These calculated values have been blurred a little, so none is exact

approximate HSE predicts that Al on Hf's site next to Al on Hf's site in monoclinic HfO2 (space group P21/c) has a pair binding energy for Al_{Hf}^{1-} + Al_{Hf}^{1-} -> (Al_{Hf}-Al_{Hf})^{2-} (positive means attraction) of -0.28 eV.